ML-r²SCAN gives Li6MnCoSn2Te8 (#166) a Re ε_r at 633 nm wavelength of 11.0.